Learned estimates of DFT results (not simulated directly):

amorphous Si39Al32Ca29 oxynitride with 59% N
functional: ML-r2SCAN+rVV10
remark: a learned potential made the glass
density: 2.96 g/cm³

monolayer GaSe on Ru(0001)
functional: ML-r2SCAN+rVV10
unrelaxed work of separation: 1.14 J/m²

Ag2 Br2 Cl3 F3 Fe2 (space group P1)
functional: ML-r2SCAN+U+rVV10
bulk modulus: 23.8 GPa

tetragonal CuInS₂(110) deposited on cubic PrN(100)
functional: ML-r2SCAN+rVV10 with HSE06 band edges
remark: 4f levels left out
valence offset (film less substrate): -0.16 eV

Bi3 Mg6 Sb1 (0001) surface (space group R-3)
functional: ML-r²SCAN
ionization potential: 4.41 eV

tau-boride Nb₂Co₂₁B₆, neutral B monovacancy, B-rich
functional: ML-r²SCAN
defect formation energy: 1.92 eV

amorphous N60Ta40 oxide
functional: ML-r2SCAN with HSE06's shift
remark: a learned potential made the glass; this method failed a lab check
predicted Tauc gap: 4.14 eV

Dy1 I1 La2 O4 (space group P4/mmm), Dy-on-La antisite defect, at the defect's most favorable μ limit
functional: ML-r2SCAN with HSE06 band edges
remark: further charges may be stable
formation energy with Fermi level in mid gap: 0.13 eV